Within an ML model of a dielectric-dependent hybrid + spin-orbit coupling, the La₀.₅Bi₀.₅GaO₃/BaTi₀.₇₅Ge₀.₂₅O₃ interface (substrate: La₀.₅Y₀.₅ScO₃(001)) (remark: this method failed a lab check) is found to have a ΔE_c (second layer relative to the first layer) of -1.22 eV.

Within ML-r2SCAN meta-GGA, CaHf₄N₅ in R3̄m is found to have a predicted energy band gap of 0.00 eV.

Within ML-HSE06 hybrid DFT, fluorine incorporated on the oxygen sublattice (F_O) in AlInO₃ in Pna2₁ (remark: further charges may be stable) is found to have a (0/+) defect level above the top of the valence band of 4.05 eV.

Within ML-r2SCAN meta-GGA, Ba₂Bi₂O₅ in Pnma is found to have a bulk elastic modulus of 42.0 GPa.

Within ML-r²SCAN+rVV10, cubic RbI(100) covered by tetragonal CdSnP₂(100) (remark: this method failed a lab check) is found to have an ideal work of separation (W_sep) of 0.21 J m⁻².

Within ML-DFT (PBEsol), Au₇Li in Fm3̄m is found to have an electron-phonon resistivity at 300 K of 5.1 μΩ·cm.

Within ML-r²SCAN+rVV10 with HSE06 band edges, Pd(111)/La₂O₃(0001) is found to have a Schottky barrier Φ_n of 2.92 eV.

Within ML-r²SCAN+U, bismuth titanate in R3̄ is found to have a bulk elastic modulus of 124 GPa.